Cs₇Fe₄Cl₁₅ (space group P2₁/c, monoclinic)
functional: ML-HSE06
predicted band-gap energy: 3.39 eV

Bi₃TaO₇ (001) surface (space group P1̄, triclinic), from the bulk band edges
functional: ML-HSE06
E_vac − E_VBM: 6.19 eV

NaNb₃Cl₈ (space group Cmce, orthorhombic), point defect Hᵢ
functional: an ML model of the study of a defect (r2SCAN, against HSE06's band edges)
remark: further charges may be stable
E_f(defect) at EF = (EV + EC)/2 for the most favorable chemical potentials: 1.17 eV

junction between Ge₁₋ₓSnₓ (x = 0.09375) and Si₁₋ₓGeₓ (x = 0.65625) on a (001) AlP substrate
functional: ML-HSE06 + spin-orbit coupling
remark: this method failed a lab check
band offset CBM(second layer) − CBM(first layer): 0.03 eV

Mg24ZnGa6Sn2Bi3 (space group P1)
functional: ML-r2SCAN
formation energy from the elements: -0.13 eV per atom

Ca₂As₂O₇ (space group P2₁/c, monoclinic), point defect V_{O}×, O-rich limit
functional: ML-r2SCAN
formation enthalpy: 2.03 eV

Ag₂ScInO₄ (space group P3̄m1, trigonal), point defect F_{O}
functional: ML-r2SCAN with HSE06 band edges
remark: further charges may be stable
trap level Et − Ev (0/+1): 2.11 eV

BaSn2Te3 (space group P41212), Te vacancy
functional: ML-DD-RSH-CAM
remark: further charges may be stable
trap level Et − Ev (0/+1): 0.50 eV

CrP2O6 (space group C2/c)
functional: ML-r2SCAN+U+rVV10
conduction-band effective mass: 7.0 m_e

amorphous As34Si18Sb10Te23Se15
functional: ML-HSE06
remark: a learned potential made the glass
predicted E_gap (excl. tail states): 1.70 eV

Ca₂AlVO₆ (space group R3, rhombohedral)
functional: ML-r2SCAN
predicted band-gap energy: 2.20 eV

MnAl₂ (space group I4/mmm, tetragonal)
functional: ML-r2SCAN
average linear thermal expansivity at T = 300 K: 14.3 ppm/K